# Learned estimates of DFT results for materials that may not exist (not first-principles results)

compound & symmetry & system & theory & remark & (0/+) donor level below the conduction band [eV] \\
\hline
RbDySe2 & R-3m, #166 & Dy self-interstitial & ML-r²SCAN+rVV10 with HSE06 band edges & further charges may be stable; 4f levels left out & 0.09 \\